Estimates only: a machine-learned model predicted what each named method would give, and no value below is a calculation or measurement. Some random noise has been added.

What does surrogate HSE06 hybrid DFT give for the binding energy (isolated defects minus complex) for neutral pair from neutral constituents of a defect pair of a hydrogen substitutional on arsenic and an oxygen substitutional on arsenic in CuAu-type In0.5Ga0.5As (atomically ordered alloy)? about 0.3 eV.
Turning to a pair made of the Mn interstitial and the B interstitial (Mn_i–B_i) in 2H-WSe2, the surrogate HSE06 hybrid DFT binding energy (positive if they attract) (between neutral defects) amounts to 1.8 eV.
The surrogate r2SCAN meta-GGA prediction for the segregation energy (negative when the best interface site is more stable than a site inside the semiconductor) of an interface between a-SiO$_{1.22}$N$_{0.52}$ and Si(001) containing C on a host lattice site (remark: an idealized interface; a learned potential made the glass) is -1.1 eV.
When an extra Cl atom between lattice sites at the Ge(111) face beneath a layer of Ca$_{5}$Si$_{3}$ (remark: an idealized interface) is treated with surrogate r2SCAN meta-GGA, the segregation energy per dopant atom is -6.0 eV.
System: an interstitial Sc atom at the buried interface of a-Al$_{2}$Ti$_{2}$O$_{7}$-covered Si(001) (remark: an idealized interface; a learned potential made the glass); functional: surrogate r2SCAN meta-GGA; solute segregation energy (energy with the dopant at its preferred interface site less that with it in the semiconductor): about -3.1 eV.
Applied to a copper interstitial defect paired with strontium on a lattice site in diamond cubic Si, surrogate HSE06 hybrid DFT gives the Eb for neutral pair from neutral constituents (> 0 is attractive) as 2.1 eV.
For a system consisting of the Ag(001)-on-molybdenum disilicide-type WSi$_{2}$(001) interface carrying B at a dose of 2.2e14 cm^-2 (remark: this method has passed no lab check, and failed one on pairs that react), the surrogate r2SCAN+rVV10 work of separation (relaxed, with the impurity staying on whichever surface gives the lower energy) is 2.4 J m⁻².
This section concerns the Al–Ga complex (Al_{Si}–Ga_{Si}) in Si (silicon), whose Eb (neutral pair from neutral constituents, energy cost of separating the pair) in surrogate HSE06 hybrid DFT is 0.3 eV.
At the surrogate r2SCAN meta-GGA level, the bulk-to-interface transfer energy (dopant energy at the best interface site minus that in the semiconductor) for Se at a site normally held by Ge at the junction of Fe and Ge(110) (remark: an idealized interface) is -2.3 eV.
Based on surrogate r2SCAN meta-GGA, the segregation energy (best interface site versus semiconductor bulk, negative values favour pile-up) for a substitutional Sn atom in the interfacial region of ScSi (CrB type)/Si(111) (remark: an idealized interface) is estimated at -0.4 eV.
Density functional theory with surrogate r2SCAN+rVV10 puts the impurity-modified work of separation for Ir(111) on M′-fergusonite-type YTaO$_{4}$(010) with 11.2 B atoms per square nanometre trapped beneath the film (remark: this method failed a lab check: a work of adhesion's change between two substrates) at 1.5 J m⁻².
The binding energy (drop in energy from two distant neutral defects to one neutral pair) obtained with surrogate HSE06 hybrid DFT for Zr occupying one W site with a single Ni adatom as its nearest neighbour in single-layer WS$_{2}$ is about 2.0 eV.
Note on Al$_{2}$O$_{3}$(11$\bar{2}$0) (corundum type) coated with Pd(001), with 5.6 F atoms per square nanometre at the boundary (remark: this method failed a lab check: a work of adhesion's change between two substrates): work of separation (relaxed separated slabs minus the joined interface, per unit area, with the impurity on its preferred side) with surrogate r2SCAN+rVV10 is about 2.4 J m⁻².
At the surrogate HSE06 hybrid DFT level, the binding energy (positive if they attract) (between neutral defects) for a Fe interstitial complexed with a Li interstitial in elemental silicon is about 0.9 eV.
